strontium lanthanum vanadium oxide (SrLaVO4) [No. 9] / ML-HSE06 / ion-clamped dielectric constant 4.61
Rb2PdH4 [P42/mnm] / ML-HSE06 / ion-clamped dielectric constant 2.66
YCuO2 [R-3m] / ML-r²SCAN / optical dielectric constant calculated with r2SCAN 4.64
mercury magnesium sulfide (HgMg2S3) [No. 9] / ML-r²SCAN and r²SCAN+rVV10 / ion-clamped dielectric constant 4.88
tantalum vanadium nickel oxide (Ta2V7Ni9O27) [No. 64] / ML-HSE06, on the structure from r²SCAN / ion-clamped dielectric constant 5.39
ScBO3 [R-3c] / ML-PBE0 / ion-clamped dielectric constant 3.35
Ba2Ag2TeSF2 [P4mm] / ML-HSE06 / ion-clamped dielectric constant 5.03
calcium manganese oxide (CaMnO3) [No. 185] / ML-HSE06 / ion-clamped dielectric constant 4.62
Sr3Hf2Si(BO3)6 [No. 2] / ML-r²SCAN / optical dielectric constant calculated with r2SCAN 3.11
InMg2O2(AsO4) [Pnma] / ML-r²SCAN / ion-clamped dielectric constant 3.18
Zn8TeSe2S5 [I-4] / ML-r²SCAN / optical dielectric constant calculated with r2SCAN 6.01
VO(AsO4) [No. 2] / ML-r²SCAN and r²SCAN+rVV10 / ion-clamped dielectric constant 4.41